Approximate values from a learned model for real and hypothetical materials.

ML-G0W0 with spin-orbit coupling run on Hg4Bi14Se22S3 [Cmc2_1, no. 36] finished: estimated band gap = 0.98 eV
ML-HSE run on Mn2CrSbS6 [Cm, no. 8] finished: estimated band gap = 0.04 eV
ML-evGW0 run on zinc titanium oxide Zn2Ti3O8 [P2_1/c, no. 14] finished: estimated band gap = 4.70 eV
ML-HSE run on rubidium magnesium scandium fluoride RbMgScF6 [P321, no. 150] finished: estimated band gap = 9.27 eV
ML-HSE run on platinum mercury fluoride PtHgF6 [P1, no. 1] finished: estimated band gap = 3.49 eV
ML-HSE run on NiMnO3(OH) [Pmn2_1, no. 31] finished: estimated band gap = 2.24 eV
ML-HSE run on Fe2CoNiPd3Rh9 [P3m1, no. 156] finished: estimated band gap = 0.00 eV
ML-HSE run on BeGeO3 [R-3c] finished: estimated band gap = 5.08 eV
ML-HSE run on oxammite ((NH4)2C2O4·H2O) finished: estimated band gap = 5.65 eV
ML-GW (G₀W₀@r2SCAN) run on Li5MgSc3ZrF20 [Cmm2, no. 35] finished: estimated band gap = 11.05 eV
ML-HSE run on mercury zinc telluride Hg2Zn3Te5 [P-4m2, no. 115] finished: estimated band gap = 1.07 eV
ML-DD-r2SCANH with spin-orbit coupling run on rubidium barium manganese sulfide RbBaMnS4 [P2_1/m, no. 11] finished: estimated band gap = 1.77 eV
ML-HSE run on Be2Ni3GeSe2S [Cm, no. 8] finished: estimated band gap = 0.10 eV
ML-HSE run on Ba2Ti2V4Ag2O17 [P4/nbm, no. 125] finished: estimated band gap = 3.42 eV
ML-HSE run on Cd4Be3Si3O13 [P-43n, no. 218] finished: estimated band gap = 4.39 eV
ML-HSE run on Ca28F32Cl2MnN8O2 [P-1, no. 2] finished: estimated band gap = 2.57 eV
ML-HSE run on NaSi2N3 [P6_1, no. 169] finished: estimated band gap = 5.28 eV
ML-HSE run on Mg2S2NO3 [Cm, no. 8] finished: estimated band gap = 2.69 eV
ML-HSE run on K3AsNp2Te6 [C2/m, no. 12] finished: estimated band gap = 1.21 eV
ML-HSE run on Cs3Co2PuO6 [C2/m] finished: estimated band gap = 2.69 eV
ML-HSE run on Rb2Ag2NpSe4 [C2/m] finished: estimated band gap = 1.43 eV
ML-HSE run on yttrium manganese palladium oxide Y2MnPdO6 [P2_1/c, no. 14] finished: estimated band gap = 1.87 eV
ML-HSE run on magnesium iron indium nitride Mg3FeInN4 [Cc, no. 9] finished: estimated band gap = 2.28 eV
ML-HSE run on Cd3Cr9TeO15 [P1, no. 1] finished: estimated band gap = 2.08 eV